Learned estimates of DFT results (not first-principles results)

- La2MgGeO6 (R-3), Zr on La's site: ML-HSE06 (remark: further charges may be stable) charge-state transition level (0/+1) referenced to the VBM 5.03 eV
- Y (Fm-3m), dilute Co solute: ML-r2SCAN impurity solution energy relative to its pure element 0.87 eV
- Y3BiO6 (I41/acd): ML-r2SCAN static dielectric constant κ 21.2
- V3C2P (P63/mmc): ML-r2SCAN ρ(300 K) 32.7 μΩ cm
- glassy Y0.37Si0.3Al0.27B0.06O1.506N0.096: ML-r2SCAN+rVV10 (remark: a learned potential made the glass) formation energy E_f -3.24 eV atom⁻¹
- Co3Ir (P63/mmc), (11-21) surface: ML-r2SCAN work function Φ 4.97 eV
- TaC(100)/single-layer ZrNCl contact: ML-r2SCAN+rVV10 rigid work of separation 0.70 J m-2
- glassy 49.2B2O3–41.3MgO–9.5Al2O3 (mol%): ML-r2SCAN with HSE06's shift (remark: a learned potential made the glass; this method failed a lab check) estimated band gap energy by the Tauc method 6.88 eV
- K2MnP2S7 (P-1), substitutional Pb impurity at the Mn site: ML-HSE06 (remark: further charges may be stable) acceptor ionization energy (-1/0) 2.23 eV
- polar orthorhombic hafnia-type HfO2(100) with a Zn(0001) overlayer: ML-r2SCAN+rVV10 with HSE06 band edges barrier height Φ_Bn 1.45 eV
- Ca2In6Ga (Cmmm): ML-r2SCAN bulk modulus B 43.5 GPa
- potassium hexabromoselenate(IV) (I4/m): ML-HSEsol estimated energy gap 2.43 eV
- Al-terminated AlB2(0001) with a Ca(001) overlayer: ML-r2SCAN+rVV10 (remark: this method failed a lab check) interfacial work of separation 2.04 J m-2
- glassy 68ZrO2–17HfO2–15SiO2 (mol%): ML-r2SCAN+rVV10 (remark: a learned potential made the glass) modulus of elasticity 129 GPa
- Ca3P (R-3m): ML-r2SCAN+rVV10 estimated energy gap 0.00 eV
- glassy Ni68Ir15N12Si5: ML-r2SCAN (remark: a learned potential made the glass) formation energy E_f 0.10 eV atom⁻¹